Sc12Zn8Ni13 [Ibam] was studied in ML-r²SCAN, where its estimated band gap equals 0.00 eV.
Zn12CoMn3 [P4/mmm] was studied in ML-r²SCAN, where its estimated band gap equals 0.00 eV.
The (10-2) facet of Ge2TaO6 [Pc] was studied in ML-GGA-PBEsol, where its ionization potential equals 6.56 eV.
The (0001) facet of AlZnCuBa [R3m] was studied in ML-r²SCAN, where its surface energy equals 0.68 J/m².
Within ML-HSE, TaRe4S4Cl5 [P-1] is found to have an estimated band gap of 2.34 eV.
the interface of Si1−xGex (x = 0.1875) with AlSb (substrate: Si0.40625Ge0.59375(001)) was studied in ML-HSE06+SOC (remark: this method failed a lab check), where its electron barrier from the first layer into the second equals 0.22 eV.
Within ML-r²SCAN, Ca2Rh2Zn3Ga [Cm] is found to have a shear modulus of 25.4 GPa.
HfAg2BeTe4 [P-42m] was studied in ML-HSE, where its estimated band gap equals 2.07 eV.
Within ML-r²SCAN+rVV10, In–As–Te–Se glass (7 at.% In, 12 at.% As, 28 at.% Te and 53 at.% Se) (remark: a learned potential made the glass) is found to have a density of 5.04 g/cm³.
Within ML-r²SCAN+rVV10 with HSE06 band edges, a film of Ni(111) on delafossite-structured CuAlO2(01−12) is found to have an electron barrier of 1.84 eV.
The (100) surface of CaPt3Sb2 [C2/m] was studied in an ML model of the study of adsorption in HSE06 (starting from r²SCAN's structures), where its adsorption energy of CH3 by HSE06 equals 0.68 eV.
Within ML-r²SCAN, the (100) facet of FeNb3 [P4/mmm] is found to have a work function of 3.72 eV.
Within ML-RPBE, the (011) facet of HfSc7 [Immm] is found to have an adsorption energy of H by RPBE of -0.98 eV.
Within ML-r²SCAN, SnBa8Ge2 [C2/m] is found to have a plasma frequency of 1.16 eV.
Within ML-r²SCAN+rVV10, C8H6Cl2CuN2 [C2/m] is found to have a hole mass of 9.9 m_e.
Be2MnTe3 [P3m1] was studied in ML-r²SCAN+rVV10, where its energy of formation equals -0.43 eV per atom.